Estimates from a network trained on simulations:

Q: What does ML-r2SCAN+rVV10 give for BaCaZnAs2 [Cmc21]?
A: The C33 is 65 GPa.